At the ML-DFT (r2SCAN) level, Ga4VZn3La2 (space group P-4m2) shows a negative of the ratio of the real to the imaginary part of the permittivity at 633 nm of 0.08. At the ML-DFT (r2SCAN) level, Ga3PdCa2 (space group Pmm2) shows a negative of the ratio of the real to the imaginary part of the permittivity at 633 nm of 0.55. At the ML-DFT (r2SCAN) level, Al5NiSr (space group P4/mmm) shows a negative of the ratio of the real to the imaginary part of the permittivity at 633 nm of 0.08. According to ML-DFT (r2SCAN), Zn3Ni2Sr4 (space group C2/m) has a negative of the ratio of the real to the imaginary part of the permittivity at 633 nm of 0.56. At the ML-DFT (r2SCAN) level, Al4In2Ca (space group Cmmm) shows a negative of the ratio of the real to the imaginary part of the permittivity at 633 nm of 0.47. At the ML-DFT (r2SCAN) level, Pt4Ni2Zn3Zr2Hf2 (space group Fmm2) shows a negative of the ratio of the real to the imaginary part of the permittivity at 633 nm of 0.01. At the ML-DFT (r2SCAN) level, Pt6Pd3Cu8Hf (space group P4/mmm) shows a negative of the ratio of the real to the imaginary part of the permittivity at 633 nm of 0.33. At the ML-DFT (r2SCAN) level, Sc2Al2Zn3 (space group C2/m) shows a negative of the ratio of the real to the imaginary part of the permittivity at 633 nm of 0.10. According to ML-DFT (r2SCAN), Ga4AlCa2Si3 (space group P-4m2) has a negative of the ratio of the real to the imaginary part of the permittivity at 633 nm of 0.06. According to ML-DFT (r2SCAN), Re2Cr (space group P6_3/mmc) has a negative of the ratio of the real to the imaginary part of the permittivity at 633 nm of 0.03. At the ML-DFT (r2SCAN) level, Mn6FeSe (space group P4/mmm) shows a negative of the ratio of the real to the imaginary part of the permittivity at 633 nm of 0.02. According to ML-DFT (r2SCAN), NiBa2Si3 (space group Fmmm) has a negative of the ratio of the real to the imaginary part of the permittivity at 633 nm of 0.02.